Estimates, from a fitted model

# ML-estimated lattice constant c [nm]; ML-estimated formation enthalpy [eV atom⁻¹]; ML-estimated mean atomic volume [Å³]; ML-estimated melting point T_m [K]
NaH3Sn3N3ClO3 (P63/mmc) = 1.050 -0.95 13.8 1000
NaMnBO3 (P-6) = 0.4942 -2.37 11.1 1400
LaPb0.63Ca0.37NiS4 (I4/mmm) = 1.660 -1.38 21 1400
BaCrInF (P4/nmm) = 1.076 -1.56 23 1200
Zn0.96Co0.04Pt2S3 (P41212) = 0.833 -0.58 18.1 1400
K2BaV2NiO8 (P-3m1) = 0.959 -2.46 14.9 1500
EuRh5 (P6/mmm) = 0.3809 -0.21 16.9 2000
Ba3InBr3F6 (P63/m) = 0.716 -3.29 22 1200
TlFe3Te2.3S0.7 (P63/m) = 0.597 -0.26 22 1000
Mo5P0.8B2.2 (I4/mcm) = 0.953 -0.41 12.1 2400
Cu1.98Ag0.02CdGeSe4 (I-42m) = 1.107 -0.41 23 1100
MnH12SO9 (R3) = 1.026 -1.21 9.0 530
AlGePt5 (P4/mmm) = 0.751 -0.60 15.0 1600
PrCo4Sn6 (I-42m) = 0.909 -0.27 19.2 1300
BaCo2As1.8P0.2O8 (R-3) = 2.246 -1.92 13.0 1500
NaPbI3 (R-3) = 1.741 -0.90 39 670
LiGe4Os0.85Cu0.15 (I4/mcm) = 0.875 -0.19 16.5 1100
Bi3I4F (I4/mcm) = 1.348 -0.66 36 620
TiAuGeAs (P4/nmm) = 0.973 -0.46 17.1 1200
CeGa8SiAu4 (P4/mmm) = 1.322 -0.35 18.1 980
Sr3Ta2O8 (I41/a) = 1.799 -3.29 15.0 2000
Zr2.08Ni2Sn0.92 (P42/mnm) = 0.4727 -0.64 17.0 1700
DyCdP2Pd (P-3m1) = 0.823 -0.90 19.0 1400
Tl9TbO6 (I4/mcm) = 1.345 -1.09 21 910
Rb2NaFe3F12 (R-3m) = 1.546 -2.77 14.9 980
KPr2Ti2Mo2O5 (P4/mmm) = 1.222 -2.33 14.7 1900
Ca2Mn2OSe2F2 (I4/mmm) = 2.063 -2.50 16.9 1500
CaCrTeO6 (P-31c) = 0.697 -2.10 12.4 1600
MoMn4GaO2 (I4/mcm) = 0.991 -0.95 12.3 1500
Rb0.2Cs1.8PdC2 (P-3m1) = 0.557 -0.06 29 1000
CeCoAsO (P4/nmm) = 0.892 -1.95 16.8 1900
CdGe0.98Si0.02As2 (I-42d) = 1.171 -0.12 25 940